Machine-learning estimates, not calculations

At the surrogate r2SCAN+rVV10 level, monoclinic Ta₆S(100) on orthorhombic ZnSiN₂(010) (remark: this method failed a lab check: work of separation) shows a work of separation of 3.05 J/m².

At the surrogate r2SCAN+rVV10 level, cubic SrZrO₃(110) on orthorhombic BaPdS₂(110) shows a work of separation of 0.81 J/m².